Surrogate-model predictions

compound & space group & system & theory & remark & result \\
\hline
SiC & P63mc & N migration by the interstitial mechanism, 4H, charge +1 & ML-estimated hybrid DFT (HSE06) & - & migration barrier 2.59 eV \\
Si$_{2}$N$_{2}$O & #36 & Ca–Ga defect pair (Ca$_\text{Si}$–Ga$_\text{Si}$) & ML-hybrid DFT (HSE06) & - & pairing energy (Ca$_\text{Si}^{×}$ + Ga$_\text{Si}$′ -> (Ca$_\text{Si}$-Ga$_\text{Si}$)′, energy cost of separating the pair) 0.45 eV \\
quartz (SiO$_{2}$) & #154 & O–Li defect pair (O$_\text{Si}$–Li$_\text{i}$) & estimated hybrid DFT (HSE06) & shallow levels aren't counted & E(-/2-) - E$_{VBM}$ 7.56 eV \\
baddeleyite (ZrO$_{2}$) & - & C–Cu defect pair (C$_\text{Zr}$–Cu$_\text{Zr}$) & ML-hybrid DFT (HSE06) & - & pairing energy (C$_\text{Zr}^{•}$ + Cu$_\text{Zr}^{×}$ -> (C$_\text{Zr}$-Cu$_\text{Zr}$)$^{•}$, energy cost of separating the pair) 1.3 eV \\